* Sr2Co2GaC in Immm: ML-r2SCAN meta-GGA plasma frequency ω_p 2.38 eV
* trigonal Bi3Ni2Ta8Se6S21 in #164: ML-r²SCAN+rVV10 estimated band gap E_g 0.00 eV
* 1L-SnSe/Cu3Au (111): ML-r²SCAN+rVV10 unrelaxed separation energy per unit area 1.01 J/m²
* BaClF in P4/nmm, Cl vacancy: ML-DD-RSH-CAM (remark: further charges may be stable) E(+1/0) - E_VBM 6.77 eV
* tetragonal Ni8Co in #139, (101) slab: an ML model of the study of adsorption in HSE06 (starting from r²SCAN's structures) E_ads of CO (HSE06) -1.90 eV
* monoclinic Pt2GaLiSe6 in #9: ML-HSEsol formation enthalpy -0.65 eV/atom
* monoclinic Sc2CaSi3O10 in #4, V_Sc^{0}, Sc-rich limit: ML-r2SCAN meta-GGA formation enthalpy 15.32 eV
* C6H14N4 in P21/c: ML-r²SCAN+rVV10 estimated band gap E_g 4.31 eV
* monoclinic Ca2CoSe3O9 in #5, (30-1) slab: ML-r2SCAN meta-GGA surface energy 0.40 J/m²
* a-Ga-As (35 at.% As, balance Ga): ML-r²SCAN+D3 (remark: a learned potential made the glass) estimated gap without tail states 1.65 eV
* antifluorite dimagnesium carbide, Si_i: an ML model of the study of a defect (r²SCAN, against HSE06's band edges) (remark: further charges may be stable) formation energy of the defect with the Fermi level at mid-gap, under growth conditions that favour it 4.15 eV
* monoclinic MgZnSi2As4 in #14: ML-HSE06 hybrid DFT estimated band gap E_g 1.65 eV
* Cmcm Hf3AlN(021) on P212121 BaSiO3(001): ML-r²SCAN+rVV10 with HSE06 band edges (remark: this method failed a lab check) electron Schottky barrier 0.89 eV
* triclinic Hf7ThS16 in #2: ML-HSE06 hybrid DFT optical permittivity ε_opt 6.83
* MoB on AlGaN2(000-1): ML-r2SCAN meta-GGA interface energy 2.10 J/m²
* triclinic Sn2GaAl26Sr5P33 in #1: ML-B3LYP estimated band gap E_g 2.13 eV
* crystalline IrNb electrode on a-HfO2: ML-r2SCAN meta-GGA (remark: a learned potential made the glass; this method failed a lab check) effective work function of the metal on the dielectric 4.19 eV
* monoclinic V2HfO6 in #8, (001) slab: ML-r²SCAN+U surface energy 0.84 J/m²
* La6Ti4Te9 in P4122: ML-r²SCAN+rVV10 estimated band gap E_g 0.00 eV
* orthorhombic Sn2AuBaAs in #63, (100) slab: ML-r²SCAN+rVV10 E_vac − E_F 3.71 eV
* orthorhombic SnTl2AgBr5 in #36: ML-r²SCAN+rVV10 electron effective mass 0.61 m₀
* monoclinic Gd4RbK3Si2C6N16 in #14: ML-r2SCAN meta-GGA effective mass of holes 3.12 m₀
* cubic BiAu3 in #225, (100) slab: ML-r2SCAN meta-GGA surface energy 0.56 J/m²
* SmTaO4 in C2/c, Fe on Ta's site: ML-HSE06 hybrid DFT (remark: further charges may be stable; 4f levels left out) E(0/−1) - E_VBM 1.33 eV